Estimated by a model fitted to DFT

Task: estimate the surrogate r2SCAN+rVV10 result for the fluorite-structured CaF2(110)/Sc(0001) interface (remark: this method failed a lab check: a work of adhesion's change between two substrates).
Answer: work of separation 1.02 J/m²

Q: What does surrogate r2SCAN+rVV10 give for ScSb(100) [Fm-3m]/Cs(100) [Im-3m]?
A: The work of separation is 0.7 J/m².

Q: What does surrogate r2SCAN+rVV10 give for Pt(110) [Fm-3m]/Ag2SeO4(111) [Fddd] (remark: this method failed a lab check: work of separation)?
A: The work of separation is 1.81 J/m².

Task: estimate the surrogate r2SCAN+rVV10 result for K2S(111) [Fm-3m]/MgTiO3(0001) [R-3].
Answer: work of separation 1.36 J/m²